Surrogate-model predictions:

crystal	theory	remark	ΔE_f [eV atom⁻¹]
a-SiO₂-ZnO-Y₂O₃ (molar ratio 64.2:28.9:7)	ML-r²SCAN	a learned potential made the glass	-2.82